Estimates, from a fitted model

Columns: ML-estimated bulk modulus [GPa]; ML-estimated atomic volume [Å³]; ML-estimated highest Γ-point phonon frequency [cm⁻¹]; ML-estimated thermal conductivity [W/(m K)]
Ba2Te0.94S0.06O 40.6 31 397 1.82
RbIn$_{13}$ 33.7 28 147 19.7
LuCr$_2$ 94 17.0 290 6.2
Fe$_{0.315}$Cr$_{0.735}$Te (P4/nmm, #129) 34.8 22 255 2.15
TiNi$_2$ 184 12.4 334 14.5
S(FeSb3)4 (Im-3) 89 22 293 1.86
BaMg$_2$Cd$_6$Te$_9$ 35.9 34 254 0.93
SrMn$_2$O$_4$ 121 11.7 701 2.79